Machine-learning estimates for known or invented materials:

We ran ML-r²SCAN+rVV10 with HSE06 band edges on Rh(001) on CaTiO3(100) (orthorhombic perovskite structure) and found that its electron injection barrier is 0.47 eV.